Crystal	Space group	Functional	Maximum plasma frequency [eV]
AlCu2RhTi4	R-3m	ML-r2SCAN meta-GGA	2.57
Pt9CuZn2	P4/mmm	ML-r2SCAN meta-GGA	5.74